## CsTl2Os3NO9 (space group Cmc21), neutral Cs vacancy, Cs-rich
ML-r2SCAN results
ΔE_f: 3.5 eV

## AgPtPS2 (space group Cmc2_1), neutral V_S defect, μ_S at the S-rich limit
ML-r2SCAN results
ΔE_f: 1.7 eV

## mullite-type Al5O6(BO3), neutral V_O defect, μ_O at the O-rich limit
ML-r2SCAN results
ΔE_f: 6.6 eV

## K2Sc2HfS6 (space group C2/m), neutral V_S defect, μ_S at the S-rich limit
ML-r2SCAN results
ΔE_f: 4.6 eV